# Surrogate-model predictions

CdAlAsSe (space group R3m), at 300 K by ML-r2SCAN+rVV10 -> lattice part of the thermal conductivity along c 8 W/m·K
YTiGaB2CO10 (space group P-1), at 300 K by ML-r2SCAN -> lattice part of the thermal conductivity along c 5 W/m·K
CuMn2SnS4 (space group I-42m), at 300 K by ML-r2SCAN -> lattice part of the thermal conductivity along c 1.7 W/m·K
CsSnIrS4 (space group Imma), at 300 K by ML-r2SCAN -> lattice part of the thermal conductivity along c 2.6 W/m·K
H$_{32}$C$_{27}$IN$_{7}$ (space group P2$_{1}$, monoclinic), 300 K by ML-r2SCAN+rVV10 -> lattice part of the thermal conductivity along c 0.9 W/m·K
CuBiF$_{5}$ (space group C2/c, monoclinic), 300 K by ML-r2SCAN -> lattice part of the thermal conductivity along c 1.5 W/m·K
Ca$_{3}$As$_{2}$ (space group P-3m1, trigonal), 300 K by ML-r2SCAN+rVV10 -> lattice part of the thermal conductivity along c 2.5 W/m·K
Dy$_{2}$Mo$_{3}$O$_{12}$ (space group C2/c, monoclinic), 300 K by ML-r2SCAN -> lattice part of the thermal conductivity along c 1.4 W/m·K
YTlPSe$_{4}$ (space group P2/m, monoclinic), 300 K by ML-r2SCAN -> lattice part of the thermal conductivity along c 0.34 W/m·K
CoV2O6 (space group C2/c), at 300 K by ML-r2SCAN -> lattice part of the thermal conductivity along c 4 W/m·K
calcium hafnium ruthenium oxide Ca2HfRuO6 (space group P21/c), at 300 K by ML-r2SCAN -> lattice part of the thermal conductivity along c 6 W/m·K
BaUO4 (space group C2/m), at 300 K by ML-r2SCAN+rVV10 -> lattice part of the thermal conductivity along c 4 W/m·K